Neural-network predictions for materials that may not exist.

At the ML-r2SCAN meta-GGA level, rhombohedral F6IrNi in R-3 shows an effective hole mass of 10.3 mₑ.